AgBi$_{2}$InSe$_{5}$ (Cmc2$_{1}$, No. 36), point defect V$_{Ag}$, Δμ at the growth limit of lowest defect ΔH$_{f}$ by ML-r2SCAN with HSE06 band edges (remark: further charges may be stable) -> formation energy for E$_{F}$ in the middle of the band gap 0.1 eV
Cu$_{2}$ZnSiTe$_{2}$Se$_{2}$ (C2, No. 5), point defect Hf$_{Si}$ by an ML model of the study of a defect (r2SCAN, against HSE06's band edges) (remark: further charges may be stable) -> ΔH$_{f}$ of the defect at E$_{F}$ = E$_{VBM}$ + E$_{g}$/2 in its most favorable growth limit 1.4 eV
Li$_{2}$CdGeTe$_{2}$Co$_{2}$ (C2, No. 5), point defect V$_{Cd}$, Δμ at the growth limit of lowest defect ΔH$_{f}$ by ML-r2SCAN+rVV10 with HSE06 band edges (remark: further charges may be stable) -> formation energy for E$_{F}$ in the middle of the band gap 0.6 eV
CaSO4 (Cmcm), Na on Ca's site, in the growth that favours it most by ML-r2SCAN with HSE06 band edges (remark: further charges may be stable) -> formation energy for E$_{F}$ in the middle of the band gap -1.3 eV
Sc$_{2}$TiO$_{5}$ (Cmc2$_{1}$, No. 36), point defect Li$_{i}$ by an ML model of the study of a defect (r2SCAN, against HSE06's band edges) (remark: further charges may be stable) -> ΔH$_{f}$ of the defect at E$_{F}$ = E$_{VBM}$ + E$_{g}$/2 in its most favorable growth limit -1.1 eV
Na$_{2}$NbPN$_{4}$ (I$\bar{4}$, No. 82), point defect Nb$_{N}$, Δμ at the growth limit of lowest defect ΔH$_{f}$ by ML-r2SCAN with HSE06 band edges (remark: further charges may be stable) -> formation energy for E$_{F}$ in the middle of the band gap 5.6 eV
Cs$_{2}$HfSe$_{3}$ (P2$_{1}$/m, No. 11), point defect V$_{Se}$, Δμ at the growth limit of lowest defect ΔH$_{f}$ by ML-r2SCAN+rVV10 with HSE06 band edges (remark: further charges may be stable) -> formation energy for E$_{F}$ in the middle of the band gap 0.3 eV
Bi$_{14}$Mo$_{5}$O$_{36}$ (C2, No. 5), point defect Nb$_{Mo}$, Δμ at the growth limit of lowest defect ΔH$_{f}$ by ML-r2SCAN with HSE06 band edges (remark: further charges may be stable) -> formation energy for E$_{F}$ in the middle of the band gap 0.8 eV
Nd$_{4}$Fe$_{2}$S$_{3}$O$_{6}$ (P4/mmm, No. 123), point defect S$_{O}$, Δμ at the growth limit of lowest defect ΔH$_{f}$ by ML-r2SCAN with HSE06 band edges (remark: further charges may be stable) -> formation energy for E$_{F}$ in the middle of the band gap 2.1 eV
Ag4P2S7 (C2/c), Sc on Ag's site, in the growth that favours it most by ML-r2SCAN with HSE06 band edges (remark: further charges may be stable) -> formation energy for E$_{F}$ in the middle of the band gap 2.5 eV
ZnY$_{10}$O$_{16}$ (R3m, No. 160), point defect Pd$_{O}$, Δμ at the growth limit of lowest defect ΔH$_{f}$ by ML-r2SCAN with HSE06 band edges (remark: further charges may be stable) -> formation energy for E$_{F}$ in the middle of the band gap 2.9 eV
HgSe (P3221), K on Hg's site by an ML model of the study of a defect (r2SCAN+rVV10, against HSE06's band edges) (remark: further charges may be stable) -> ΔH$_{f}$ of the defect at E$_{F}$ = E$_{VBM}$ + E$_{g}$/2 in its most favorable growth limit 0.9 eV
SiC (P2$_{1}$/c, No. 14), point defect Ga$_{C}$, Δμ at the growth limit of lowest defect ΔH$_{f}$ by ML-r2SCAN with HSE06 band edges (remark: further charges may be stable) -> formation energy for E$_{F}$ in the middle of the band gap 6.2 eV
Cu2MgSiTeSe3 (Cm), I on Se's site, in the growth that favours it most by ML-r2SCAN with HSE06 band edges (remark: further charges may be stable) -> formation energy for E$_{F}$ in the middle of the band gap 1.7 eV
SrY$_{2}$Si$_{3}$O$_{10}$ (P$\bar{1}$, No. 2), point defect Nd$_{Y}$, Δμ at the growth limit of lowest defect ΔH$_{f}$ by ML-r2SCAN with HSE06 band edges (remark: further charges may be stable) -> formation energy for E$_{F}$ in the middle of the band gap 0.1 eV
ZnGa$_{2}$Se$_{4}$ (I$\bar{4}$, No. 82), point defect Li$_{Zn}$, Δμ at the growth limit of lowest defect ΔH$_{f}$ by ML-r2SCAN with HSE06 band edges (remark: further charges may be stable) -> formation energy for E$_{F}$ in the middle of the band gap 0.1 eV